Approximate values: calculated results with some random noise added.

What does approximate r²SCAN give for the segregation energy (from the interior of GaAs) of Mg in place of Ga or In at the interface of In0.25Ga0.75As on GaAs(001) (1.56×10¹⁴ per cm²)? about -0.2 eV.
Approximate r2SCAN+rVV10 with HSE06 band edges | P63/mmc Lu(10-11) on C2/c Y2SiO5(10-1) (remark: this method failed a lab check: a barrier's change between two metals on one substrate) | electron barrier | 1.63 eV
The approximate r2SCAN with HSE06 band edges hole barrier for SiGe(110) contacted by TaTe₂ (remark: this method failed its lab check) is 0.31 eV.
Note on Rh with Cl in solid solution (650 K): segregation energy at the deepest site with approximate r²SCAN is -1.87 eV.
